## BaYAgSeS$_{2}$ (space group Cmcm, orthorhombic), native S interstitial ($\mathrm{S_{i}}$), optimal growth conditions for forming the defect
ML-r2SCAN+rVV10 with HSE06 band edges results
remark: further charges may be stable
energy of defect formation with the Fermi level at the gap centre: 1.5 eV

## Cd$_{2}$Al$_{2}$Se$_{5}$ (space group P-3m1, trigonal), Li incorporated on the Cd sublattice ($\mathrm{Li_{Cd}}$), optimal growth conditions for forming the defect
ML-r2SCAN+rVV10 with HSE06 band edges results
remark: further charges may be stable
energy of defect formation with the Fermi level at the gap centre: 0.1 eV

## NaZn2PrTe4 (space group I-42m), Zn on Pr's site
an ML model of the study of a defect (r2SCAN, against HSE06's band edges) results
remark: further charges may be stable
defect formation energy at mid-gap under the most favorable growth conditions: 1.0 eV

## M-TbTaO₄, W replacing Ta, at the defect's most favorable μ limit
ML-r2SCAN with HSE06 band edges results
remark: further charges may be stable
energy of defect formation with the Fermi level at the gap centre: -0.4 eV

## AlPaVO$_{6}$ (space group P312, trigonal), Si incorporated on the vanadium sublattice ($\mathrm{Si_{V}}$), optimal growth conditions for forming the defect
ML-r2SCAN with HSE06 band edges results
remark: further charges may be stable
energy of defect formation with the Fermi level at the gap centre: 1.3 eV

## CdPbF6 (space group R-3), Cd vacancy, in the growth that favours it most
ML-r2SCAN with HSE06 band edges results
remark: further charges may be stable
energy of defect formation with the Fermi level at the gap centre: 3.3 eV

## BaMo3O10 (space group P21/c), Cl on O's site, in the growth that favours it most
ML-r2SCAN with HSE06 band edges results
remark: further charges may be stable
energy of defect formation with the Fermi level at the gap centre: 0.6 eV

## Ag$_{3}$SbS$_{4}$ (space group Pmn2$_{1}$, orthorhombic), N incorporated on the Sb sublattice ($\mathrm{N_{Sb}}$)
an ML model of the study of a defect (r2SCAN, against HSE06's band edges) results
remark: further charges may be stable
defect formation energy at mid-gap under the most favorable growth conditions: 3.1 eV